Within ML-r2SCAN, Li4Ga3Ge3O12I (space group P-43n) is found to have an effective mass of the electron polaron of 0.60 m0. Zn2GaHS4 (space group I-4) was studied in ML-r2SCAN, where its effective mass of the electron polaron equals 0.274 m0. Within ML-r2SCAN+rVV10 and r2SCAN, Re3SiAs6 (space group I4/mmm) is found to have an effective mass of the electron polaron of 0.60 m0. Rb2Te2 (space group P-62m) was studied in ML-r2SCAN+rVV10 and r2SCAN, where its effective mass of the electron polaron equals 0.66 m0. LaZr2F11 (space group I-4) was studied in ML-r2SCAN, where its effective mass of the electron polaron equals 14.0 m0. indium fluoride (space group Pm-3m) was studied in ML-r2SCAN, where its effective mass of the electron polaron equals 1.15 m0. Within ML-r2SCAN, H27C30BrN2O7 (space group P-1) is found to have an effective mass of the electron polaron of 9.1 m0. SrHgSnS4 (space group Ama2) was studied in ML-r2SCAN+rVV10 and r2SCAN, where its effective mass of the electron polaron equals 0.47 m0.